Estimates, from a fitted model

# ML-estimated formation energy [eV/atom]; ML-estimated Debye temperature Θ_D [K]; ML-estimated total thermal conductivity [W/(m K)]
K2CaI4 | -1.76 132 0.88
Ga4C3 (space group R-3m) | 0.15 524 10.4
Sn2RhF7 | -2.27 232 1.51
SrH8SO8 | -1.49 345 0.94
Ni3As2S8 | -0.33 286 2.94
SeF6 (selenium(VI) fluoride) | -1.62 152 1.47
Sr2Ti2Mn2TeO12 | -2.63 459 2.20
TaOs2 | -0.16 333 16.7
GdYb15S24 | -2.19 260 1.46
Hf4Re2S | -0.72 247 3.01
Li1.94In1.53Mn0.371Sc0.159 | -0.29 264 15.6
NaNd0.4Gd0.6F4 | -3.97 349 3.01
Zn2Se3O8 | -1.21 283 1.61
LiFeN2 | -0.39 543 24.7
K4Zn13NiO16 | -1.75 378 4.03
Ag3BiSe3 | -0.20 127 0.241
SnAu3Al9 | -0.31 319 45.0
As2S | -0.13 185 2.94
BaIn2 | -0.50 193 2.73
LaO0.57F0.43BiS2 (space group P4/nmm) | -1.97 228 1.41
Y2P | -1.26 346 10.7
LiLu2Cu2As9 | -0.53 281 2.62
MnSb2 | -0.13 246 9.4
TiPb4C3 | 0.39 170 11.4
ErP2 | -1.15 356 3.29
Yb2Mo3H18O21 (space group R-3, rhombohedral) | -1.63 343 2.09
K3RhCl6 (space group P-31c, trigonal) | -1.70 195 0.96
SBiSe | -0.32 163 0.94
Cs2W2O7 (cesium ditungstate) | -2.32 219 1.29
Ba3Cr2O9 | -2.63 288 2.04
TeF6 (tellurium(VI) fluoride) | -2.07 179 1.91
Au4In9 | -0.23 175 76